Surrogate-model predictions (not simulated directly).

compound, space group, theory, result
orthorhombic RaLa2O4, Pnma, ML-PBE0, high-frequency dielectric constant ε∞ 3.96
tetragonal LaBiO4, I4_1/a, ML-HSE06, high-frequency dielectric constant ε∞ 4.58
trigonal WMoOS3, P3m1, ML-HSE06, high-frequency dielectric constant ε∞ 9.9
trigonal BaSrAg2P2, P-3m1, ML-HSE06, high-frequency dielectric constant ε∞ 10.0
tetragonal BiAlO3, P4mm, ML-r²SCAN, high-frequency dielectric constant ε∞ 5.18
triclinic SrCaZnH6, P1, ML-r²SCAN, electronic part of the relative permittivity at the r²SCAN level 4.12
rhombohedral Mg2ScCr3S8, R-3m, ML-r²SCAN and HSE06, high-frequency dielectric constant ε∞ 6.20
RbTl2TaSe4, I-42m, ML-r²SCANh, high-frequency dielectric constant ε∞ 5.61
Ca2Zn3(PO4)2(WO3)2, P21/c, ML-HSE06, high-frequency dielectric constant ε∞ 3.49
rhombohedral Ho7LuZn7CdP8O8, R-3m, ML-HSE06, high-frequency dielectric constant ε∞ 7.44
orthorhombic K2BaSrPb2F10, Imm2, ML-r²SCAN+U+rVV10 and HSE06, high-frequency dielectric constant ε∞ 2.46
monoclinic TlCoZrS3, P2_1/m, "ML-HSE06, on the structure from r²SCAN+rVV10", optical dielectric constant ε∞ calculated with HSE06 8.3